Output of a DFT surrogate for materials that may not exist (not simulated directly)

ML-r²SCAN+rVV10 predicts that R-3m KErTe2(10-14) on F-43m BeTe(100), fit 2 has a shortest distance across of 2.41 Å.
ML-r²SCAN+rVV10 gives Im-3m W(100) on F-43m AlP(100) a shortest distance across of 2.44 Å.